This document contains no calculations or measurements, only machine-learned estimates of what each named method would give. Some random noise has been added.

In the case of CuPd(110) deposited over H at a dose of 9.7e14 cm^-2 on PdCoO2(01-12) (remark: this method has passed no lab check, and failed one on pairs that react), the work of separation (relaxed separated slabs minus the joined interface, per unit area, with the impurity on its preferred side) from surrogate r2SCAN+rVV10 is about 1.6 J m-2.
Property: E_bind (> 0 is attractive) for neutral defects; system: a pair made of interstitial B and Nb incorporated on the Ga sublattice in CuAu-I ordered In0.5Ga0.5As (P-4m2, compositionally ordered alloy); surrogate HSE06 value: 1.55 eV.
Evaluating the pair binding energy for neutral pair from neutral constituents (positive if bound) for a vacancy of Ga next to interstitial F in zinc-blende GaP (F-43m) with surrogate HSE06 gives 2.6 eV.
Here the binding energy (positive if they attract) (between neutral defects) for a hafnium interstitial next to a hydrogen substitutional on silicon (Hf_i–H_Si) in zinc-blende Si0.5Ge0.5 (#216, compositionally ordered alloy) is given by surrogate HSE06 as 2.7 eV.
With surrogate r2SCAN, the relaxed adhesion energy (work per area to split the interface, minimized over which surface keeps the impurity) for the Au(111)/VB(101) stack with 8.9 atoms of N per square nanometre between the layers (remark: not checked against measurements) is 0.4 J m-2.
Estimated interface segregation energy (lowest-energy interface site minus semiconductor bulk site) for the Pd2Si/Ge(111) heterointerface hosting the Zn-on-Ge substitution (remark: an idealized interface) (surrogate r2SCAN): -1.2 eV.
The surrogate r2SCAN result for the interfacial work of separation of an interface holding Cl at 2.5 atoms per nm² between Ir(001) and LaAlO3(11-20) (remark: not checked against measurements) is about 0.6 J m-2.
Within the surrogate HSE06 approximation, the pairing energy (neutral defects, positive = bound) for H on O's site next to S on O's site in cubic Y2O3 (Ia-3) takes the value about 0.38 eV.
Using surrogate HSE06, we find that the complex binding energy (neutral defects, isolated defects minus complex) for a nickel–fluorine defect pair (Ni(i)–F(P)) in zinc-blende InP is 1.7 eV.
With the surrogate r2SCAN functional, the solute segregation energy (energy with the dopant at its preferred interface site less that with it in the semiconductor) for substitutional Sn in the interfacial region of PtSn/Si(111) (remark: an idealized interface) works out to -0.7 eV.
The predicted binding energy (positive if they attract) (between neutral defects) for Mo_Sc–Te_O in cubic scandium oxide (Ia-3, #206), using surrogate HSE06, is about 1.49 eV.
This section concerns an interstitial Pt atom located at the Si(111)/Zr5Si3 boundary (remark: an idealized interface), whose best-site segregation energy in surrogate r2SCAN is -2.3 eV.
